Surrogate-model predictions

{"formula": "Ge", "sg": "Fd-3m", "case": "0 state of mobile interstitial Sb, diamond-cubic", "xc": "ML-r2SCAN", "kinetic barrier to long-range diffusion [eV]": 0.65}
{"formula": "TaN", "case": "Au on the N site paired with a N vacancy, WC-type", "xc": "surrogate r2SCAN", "kinetic barrier to long-range diffusion [eV]": 4.73}
{"formula": "α-Al2O3", "case": "mobile interstitial Se [0]", "xc": "ML-predicted r2SCAN", "energy barrier for diffusion (excluding formation) [eV]": 1.59}
{"formula": "ZrO2", "sg": "P42/nmc", "case": "vacancy-assisted Se on O sites (with V_O) [0], tetragonal", "xc": "surrogate r2SCAN", "migration barrier [eV]": 2.6}
{"formula": "Sc2O3", "case": "Y on Sc moving with a neighbouring V_Sc in charge state -3, bixbyite", "xc": "surrogate r2SCAN", "migration barrier [eV]": 2.73}
{"formula": "zinc-blende ZnTe", "case": "Cr(i) in charge state +2", "xc": "ML-estimated r2SCAN", "diffusion barrier [eV]": 0.68}
{"formula": "BeO", "sg": "P63mc", "case": "Au(i), q = +1, wurtzite", "xc": "ML-HSE06", "activation energy for migration [eV]": 0.73}
{"formula": "TiO2", "case": "W_i(+2), anatase", "xc": "ML-estimated r2SCAN", "rate-limiting migration barrier [eV]": 1.73}
{"formula": "GaP", "sg": "F-43m", "case": "interstitial Ca atoms, q = +2, zinc-blende", "xc": "ML-predicted HSE06", "diffusion barrier [eV]": 1.42}
{"formula": "zinc-blende GaAs", "case": "S in interstitial configuration in the +1 charge state", "xc": "estimated r2SCAN", "diffusion barrier [eV]": 0.97}
{"formula": "C", "sg": "Fd-3m", "case": "Sc_C–V_C complex [-2], diamond-cubic", "xc": "ML-predicted r2SCAN", "hopping barrier for long-range diffusion [eV]": 8.11}
{"formula": "ZnO", "case": "+3 state of Pd_int, wurtzite", "xc": "estimated HSE06", "migration enthalpy [eV]": 0.96}